HfSnS3 (space group Pnma), In on Sn's site
functional: ML-HSE06 hybrid DFT
remark: further charges may be stable
ε(0/+1) − E<sub>v</sub>: 0.6 eV

AuAsO<sub>4</sub> (space group C2/c), H<sub>i</sub>
functional: ML-r2SCAN with HSE06 band edges
remark: further charges may be stable
ε(0/+1) − E<sub>v</sub>: 2.2 eV

Na<sub>14</sub>Cd<sub>2</sub>O<sub>9</sub> (space group P-3), Na<sub>i</sub>
functional: ML-HSE06 hybrid DFT
remark: further charges may be stable
ε(0/+1) − E<sub>v</sub>: 2.9 eV

CdSnAsP (space group I2<sub>1</sub>2<sub>1</sub>2<sub>1</sub>), H<sub>i</sub>
functional: ML-HSE06 hybrid DFT
remark: further charges may be stable
ε(0/+1) − E<sub>v</sub>: 0.7 eV

Ba4Bi2O (space group I4mm), Te on Bi's site
functional: ML-HSE06 hybrid DFT
remark: further charges may be stable
ε(0/+1) − E<sub>v</sub>: 1.1 eV

Sr<sub>12</sub>Sc<sub>2</sub>In<sub>3</sub>P<sub>4</sub>N<sub>9</sub> (space group P1), N<sub>In</sub>
functional: ML-HSE06 hybrid DFT
remark: further charges may be stable
ε(0/+1) − E<sub>v</sub>: 0.9 eV

MgTiO3 (space group R-3), Li on Mg's site
functional: ML-DD-RSH-CAM
remark: further charges may be stable
ε(0/+1) − E<sub>v</sub>: 1.5 eV

Sr2VN3 (space group Cmce), Tb on Sr's site
functional: ML-r2SCAN with HSE06 band edges
remark: further charges may be stable; 4f levels left out
ε(0/+1) − E<sub>v</sub>: 2.4 eV

Nb3SBr7 (space group P3m1), Se on Br's site
functional: ML-r2SCAN+rVV10 with HSE06 band edges
remark: further charges may be stable
ε(0/+1) − E<sub>v</sub>: 0.1 eV

Ba<sub>4</sub>Sb<sub>6</sub>O<sub>19</sub> (space group I23), Sr<sub>Ba</sub>
functional: ML-r2SCAN with HSE06 band edges
remark: further charges may be stable
ε(0/+1) − E<sub>v</sub>: 0.4 eV

Rb<sub>2</sub>Ag<sub>4</sub>S<sub>3</sub> (space group C2/m), Cl<sub>S</sub>
functional: ML-DD-RSH-CAM
remark: further charges may be stable
ε(0/+1) − E<sub>v</sub>: 1.3 eV

NaDyW2O8 (space group P2/c), W on Dy's site
functional: ML-r2SCAN with HSE06 band edges
remark: further charges may be stable; 4f levels left out
ε(0/+1) − E<sub>v</sub>: 3.9 eV

Si<sub>2</sub>B<sub>6</sub>As (space group Ccce), B<sub>i</sub>
functional: ML-r2SCAN with HSE06 band edges
remark: further charges may be stable
ε(0/+1) − E<sub>v</sub>: 1.4 eV

Cd<sub>3</sub>MgS<sub>4</sub> (space group P-43m), S<sub>Cd</sub>
functional: ML-r2SCAN with HSE06 band edges
remark: further charges may be stable
ε(0/+1) − E<sub>v</sub>: 0.9 eV

Y<sub>3</sub>BiO<sub>3</sub> (space group C2/m), Cl<sub>O</sub>
functional: ML-r2SCAN with HSE06 band edges
remark: further charges may be stable
ε(0/+1) − E<sub>v</sub>: 0.2 eV

TlZn(NO<sub>2</sub>)<sub>3</sub> (space group R3), Zn<sub>Tl</sub>
functional: ML-r2SCAN with HSE06 band edges
remark: further charges may be stable
ε(0/+1) − E<sub>v</sub>: 2.6 eV

HgLi₂GeO₄ (space group Pc), Al(Ge)
functional: ML-HSE06 hybrid DFT
remark: further charges may be stable
ε(0/+1) − E<sub>v</sub>: 0.4 eV

NdCuS2 (space group P21/c), La on Nd's site
functional: ML-DD-RSH-CAM
remark: further charges may be stable; 4f levels left out
ε(0/+1) − E<sub>v</sub>: 0.0 eV

GeTe (space group R3m), Sb<sub>Ge</sub>
functional: ML-r2SCAN+rVV10 with HSE06 band edges
remark: further charges may be stable
ε(0/+1) − E<sub>v</sub>: 0.6 eV

MgHgZn2Se4 (space group I-42m), Sc on Mg's site
functional: ML-r2SCAN+rVV10 with HSE06 band edges
remark: further charges may be stable
ε(0/+1) − E<sub>v</sub>: 1.9 eV

Mg3HgSe4 (space group P-43m), Dy on Mg's site
functional: ML-r2SCAN+rVV10 with HSE06 band edges
remark: further charges may be stable; 4f levels left out
ε(0/+1) − E<sub>v</sub>: 2.3 eV

Ca6Bi2AsP (space group P21/c), Y on Ca's site
functional: ML-HSE06 hybrid DFT
remark: further charges may be stable
ε(0/+1) − E<sub>v</sub>: 1.4 eV

CaHgTi<sub>2</sub>O<sub>6</sub> (space group Pmn2<sub>1</sub>), Zr<sub>Hg</sub>
functional: ML-r2SCAN with HSE06 band edges
remark: further charges may be stable
ε(0/+1) − E<sub>v</sub>: 3.3 eV

EuCrGeO<sub>5</sub> (space group Pbam), V<sub>O</sub>
functional: ML-r2SCAN with HSE06 band edges
remark: further charges may be stable
ε(0/+1) − E<sub>v</sub>: 1.7 eV

beta-In<sub>2</sub>S<sub>3</sub>, In<sub>S</sub>
functional: ML-HSE06 hybrid DFT
remark: further charges may be stable
ε(0/+1) − E<sub>v</sub>: 1.9 eV

Sc<sub>4</sub>C<sub>3</sub> (space group I-43d), H<sub>i</sub>
functional: ML-HSE06 hybrid DFT
remark: further charges may be stable
ε(0/+1) − E<sub>v</sub>: 0.9 eV

Sr<sub>3</sub>Ta<sub>6</sub>Hf<sub>4</sub>O<sub>26</sub> (space group Pnnm), substitutional vanadium on the Hf site
functional: ML-HSE06 hybrid DFT
remark: further charges may be stable
ε(0/+1) − E<sub>v</sub>: 1.9 eV

In7AlSb8 (space group F-43m), Sb vacancy
functional: ML-r2SCAN+rVV10 with HSE06 band edges
remark: further charges may be stable
ε(0/+1) − E<sub>v</sub>: 0.4 eV

CdMgSe<sub>2</sub> (space group Pmn2<sub>1</sub>), Se<sub>Mg</sub>
functional: ML-HSE06 hybrid DFT
remark: further charges may be stable
ε(0/+1) − E<sub>v</sub>: 0.6 eV

Be<sub>4</sub>FeCoN<sub>2</sub>O<sub>4</sub> (space group P1), O<sub>N</sub>
functional: ML-HSE06 hybrid DFT
remark: further charges may be stable
ε(0/+1) − E<sub>v</sub>: 2.0 eV

BiSe<sub>2</sub> (space group C2/m), O<sub>Se</sub>
functional: ML-r2SCAN+rVV10 with HSE06 band edges
remark: further charges may be stable
ε(0/+1) − E<sub>v</sub>: 0.1 eV